Machine-learning estimates, not calculations

Compound & Functional & Ideal work of separation [J m⁻²] \\
\hline
cubic BaO(100)/tetragonal Ca₂ZnN₂(001) interface & surrogate r²SCAN+rVV10 & 0.7 \\
cubic Rh(100)/orthorhombic Ga(001) interface & surrogate r²SCAN+rVV10 & 4.3 \\